Estimates, from a fitted model

For each compound: ML-estimated thermal conductivity [W m⁻¹ K⁻¹]; ML-estimated Debye temperature [K]; ML-estimated bulk modulus [GPa]; ML-estimated modulus of elasticity [GPa]; ML-estimated atomic volume [Å³]
LiYb0.3Sc0.7F4: 3.04, 440, 73, 98, 11.5
Ba₂Ni₁₂As₇: 8.5, 313, 116, 134, 15.0
Mg₂Ge₀.₃Si₀.₇ [Fm-3m, No. 225]: 3.91, 537, 54, 107, 21
Se0.85S0.15: 1.15, 152, 14.1, 24.7, 27
Cu₀.₅₃Fe₀.₅₄Cr₁.₉₇V₀.₀₈Se₄: 1.86, 270, 72, 82, 19.7
MgSb₂Ge: 6.5, 233, 49.0, 52, 30
PdBiSH2: 9.9, 173, 46.7, 38.9, 15.8
Gd3Bi5O12: 1.51, 282, 75, 99, 16.2
Hg(FeO2)2: 4.39, 338, 150, 118, 12.1
YRhSb: 10.1, 274, 112, 133, 21
CsAgTe: 0.75, 142, 21.9, 31.7, 37
Rb₂AgBiBr₆: 0.366, 139, 23.4, 21.6, 35
Cs₀.₀₇₄₄K₀.₈₅₅₆Mo₃Se₃: 2.14, 198, 34.4, 47.3, 23
Al₃ZnInSiP₆: 8.3, 427, 83, 116, 21
Zr₁.₁₂Ir₀.₉₈P₀.₁₃₅Na₀.₇₆₅: 12.7, 241, 92, 101, 20
MgCr2Se4: 3.29, 266, 74, 71, 22
Zn2In3Bi3GeO13: 1.40, 323, 102, 108, 13.6
Li₃HoCl₆: 1.06, 263, 26.4, 34.4, 21
CeDy₂P₂: 4.33, 256, 73, 103, 25
ZnGeSb2: 7.4, 259, 57, 72, 28
NdSbSe₂O: 1.47, 215, 61, 71, 23
V0.99Ti0.01Se3: 1.47, 208, 39.0, 48.9, 21
Ge₀.₉₃In₀.₀₇Se: 1.14, 218, 32.5, 42.0, 24
MnAsSe₃: 3.41, 195, 32.6, 43.9, 24